Surrogate-model predictions

estimated r2SCAN+rVV10 gives cubic ThSe (100) covered by hexagonal MnBi (101̄0) a work of separation per unit area of 1.13 J/m².

estimated r2SCAN+rVV10 gives tetragonal WO₃ (001) covered by monoclinic YTaO₄ (001) a work of separation per unit area of 0.73 J/m².

estimated r2SCAN+rVV10 gives Pm-3m HfRu(110) on Pm-3m CsHgF3(110) (remark: this method failed a lab check: work of separation) a work of separation per unit area of 3.38 J/m².

estimated r2SCAN+rVV10 predicts that cubic HfIr₃ (111) covered by cubic SrHg (111) has a work of separation per unit area of 2.67 J/m².